Estimated by a model fitted to DFT

ML-predicted HSE06 predicts that one Mo atom in place of a host Ga atom and Li at a site normally held by Ga side by side in beta-Ga2O3 (space group C2/m) has a binding energy in the neutral charge state of 4.15 eV.